Surrogate-model predictions

## Ti2AlC(0001)/TiB(001) stack
surrogate r2SCAN+rVV10 results
interface separation energy: 4.37 J m⁻²

## Ta2B(101)/PbBr2(001) stack
surrogate r2SCAN+rVV10 results
remark: this method failed a lab check: work of separation
interface separation energy: 1.72 J m⁻²

## HgIn(10-14)/La2O2S(0001) stack
surrogate r2SCAN+rVV10 results
remark: this method failed a lab check: work of separation
interface separation energy: 0.58 J m⁻²

## LuIr2(110)/Si2N2O(100) stack
surrogate r2SCAN+rVV10 results
remark: this method failed a lab check: work of separation
interface separation energy: 3.29 J m⁻²

## TiGe2(111)/Pd(111) stack
surrogate r2SCAN+rVV10 results
interface separation energy: 3.34 J m⁻²

## P4/mbm Hf3Si2(110) on Fddd RuGa2(111)
surrogate r2SCAN+rVV10 results
remark: this method failed a lab check: work of separation
interface separation energy: 3.57 J m⁻²

## GeSb2Te4(0001)/RbLaS2(0001) stack
surrogate r2SCAN+rVV10 results
interface separation energy: 0.25 J m⁻²

## SrPd2(110)/ZrMo2(110) stack
surrogate r2SCAN+rVV10 results
interface separation energy: 4.04 J m⁻²